Machine-learning estimates, not calculations

Crystal, Theory, Remark, Result
P-3m1 PdTe2(0001) on Fd-3m HfMo2(111), surrogate r2SCAN+rVV10, -, work of separation per unit area 2.9 J/m^2
Fm-3m ThP(100) on Pnma IrGe(011), surrogate r2SCAN+rVV10, -, work of separation per unit area 1.98 J/m^2
P42/mnm Ti2N(110) on P6/mmm YGa2(0001), surrogate r2SCAN+rVV10, -, work of separation per unit area 3.39 J/m^2
Cu(111) on a ζ-Fe2N-type W2C(111) substrate, surrogate r2SCAN+rVV10, "this method has passed no lab check, and failed one on pairs that react", interface separation energy 3.15 J/m^2
Pm-3m MgPd(110) on P63/mcm Hf5Al3N(10-10), surrogate r2SCAN+rVV10, -, work of separation per unit area 3.21 J/m^2
Fm-3m CdF2(111) on Fm-3m Rb2Te(111), surrogate r2SCAN+rVV10, -, work of separation per unit area 0.26 J/m^2
P63/mmc Zn(0001) on I4/mmm Pt2Si(100), surrogate r2SCAN+rVV10, -, work of separation per unit area 2.44 J/m^2
Fm-3m Ni(100) on I4/mmm TiAl3(001), surrogate r2SCAN+rVV10, -, work of separation per unit area 4.89 J/m^2
I4/mcm CoSn2(110) on F-43m BN(110), surrogate r2SCAN+rVV10, this method failed a lab check: work of separation, work of separation per unit area 0.54 J/m^2
Fm-3m PtIn2(111) on R32 Ni3S2(21-31), surrogate r2SCAN+rVV10, -, work of separation per unit area 1.06 J/m^2
Cmcm ScSi(010) on Im-3m Na(110), surrogate r2SCAN+rVV10, -, work of separation per unit area 0.79 J/m^2
P4/nmm BaHfN2(001) on P-3m1 CaMg2Bi2(0001), surrogate r2SCAN+rVV10, -, work of separation per unit area 0.9 J/m^2
F-43m InSb(100) on P-4m2 InGaSb2(100) [zincblende (110)], surrogate r2SCAN+rVV10, -, work of separation per unit area 0.94 J/m^2
R-3 ZnSnF6(01-12) on Cm AlGa3N4(010) [wurtzite (11-20)], surrogate r2SCAN+rVV10, -, work of separation per unit area 1.78 J/m^2
Im-3m Fe(110) on P6322 Ni3N(10-11), surrogate r2SCAN+rVV10, -, work of separation per unit area 4.15 J/m^2
Fm-3m Pd(110) on I4/mmm Ba2ZrO4(001), surrogate r2SCAN+rVV10, this method failed a lab check: work of separation, work of separation per unit area 1.21 J/m^2
I41/amd WB(112) on Im-3m V(100), surrogate r2SCAN+rVV10, -, work of separation per unit area 5.32 J/m^2
Fm-3m Co2MnSi(110) on I4/mcm Ta2B(101), surrogate r2SCAN+rVV10, -, work of separation per unit area 4.44 J/m^2
Pm-3m HoHg(110) on Pm-3m ScPt(111), surrogate r2SCAN+rVV10, -, work of separation per unit area 2.68 J/m^2
Pm-3m ScPd3(100) on F-43m Li2AgSb(110), surrogate r2SCAN+rVV10, this method failed a lab check: work of separation, work of separation per unit area 2.27 J/m^2
P63/mmc Ti2GaN(0001) on P63mc BeO(10-10), surrogate r2SCAN+rVV10, this method failed a lab check: work of separation, work of separation per unit area 1.72 J/m^2
Fd-3m YIr2(100) on Im-3 IrAs3(100), surrogate r2SCAN+rVV10, this method failed a lab check: work of separation, work of separation per unit area 2.89 J/m^2
Pm-3m KMgH3(110) on I-42d CuBSe2(101), surrogate r2SCAN+rVV10, -, work of separation per unit area 1.21 J/m^2
Pnnm CuSe2(010) on Cc Cu2GeS3(010), surrogate r2SCAN+rVV10, this method failed a lab check: work of separation, work of separation per unit area 0.95 J/m^2